ML estimates for materials that may not exist (not calculations).

Cr3Tl on amorphous Al2O3 by ML-r2SCAN meta-GGA (remark: a learned potential made the glass; this method failed a lab check) → effective gate work function φm,eff 4.14 eV
Ti3La/amorphous SiO2 by ML-r2SCAN meta-GGA (remark: a learned potential made the glass; this method failed a lab check) → effective gate work function φm,eff 3.16 eV
LaSr/amorphous ZrO2, with 7 O/nm² at the interface by ML-r2SCAN meta-GGA (remark: a learned potential made the glass; this method failed a lab check) → effective gate work function φm,eff 3.52 eV
crystalline Cr3V/amorphous Al2O3 by ML-r2SCAN meta-GGA (remark: a learned potential made the glass; this method failed a lab check) → effective gate work function φm,eff 4.09 eV
crystalline ZrHfN2/amorphous Al2O3 by ML-r2SCAN meta-GGA (remark: a learned potential made the glass; this method failed a lab check) → effective gate work function φm,eff 4.75 eV
MoY/amorphous Al2O3, with 4.5 O/nm² at the interface by ML-r2SCAN meta-GGA (remark: a learned potential made the glass; this method failed a lab check) → effective gate work function φm,eff 3.26 eV
largely disordered AlCu/amorphous Al2O3, with 7 O/nm² at the interface by ML-r2SCAN meta-GGA (remark: a learned potential made the glass; this method failed a lab check) → effective gate work function φm,eff 3.99 eV
V3Zr/amorphous Al2O3 by ML-r2SCAN meta-GGA (remark: a learned potential made the glass; this method failed a lab check) → effective gate work function φm,eff 3.65 eV